Machine-learning estimates, not calculations

TiGa3(001) (I4/mmm) with a TiB2(10-12) (P6/mmm) overlayer was studied in ML-r2SCAN+rVV10, where its ideal work of separation (W_sep) equals 3.62 J m⁻².

Within ML-r2SCAN+rVV10, NiSb(10-10) (P63/mmc) with an IrGe(001) (Pnma) overlayer is found to have an ideal work of separation (W_sep) of 1.67 J m⁻².

Within ML-r2SCAN+rVV10, Pnnm PtGe2(110) on P4/nmm ZrSiS(001) is found to have an ideal work of separation (W_sep) of 0.54 J m⁻².

Within ML-r2SCAN+rVV10, V(110) (Im-3m) with a HfSiS(001) (P4/nmm) overlayer is found to have an ideal work of separation (W_sep) of 3.09 J m⁻².